Estimates, from a fitted model

ML-estimated atomic volume [Å³]:
Cs3NaMo2As4O14: 18.3
SbPt3: 16.3
K2WS4: 28
CuFeP: 12.0
In2Cu3As6H6O18: 12.4
Sr2As7Ni12: 14.5
Li3CeF6: 11.1
Al(HSe)3: 21
BaLiInS3: 24
H8WO4N2: 9.2
Er5Si3: 23
RhSF: 14.9
RbB9H5CBr5: 17.2
BaLi2Ge2Si4O14: 12.0
V3C3Br2: 15.0
TbFeGe2O7: 12.3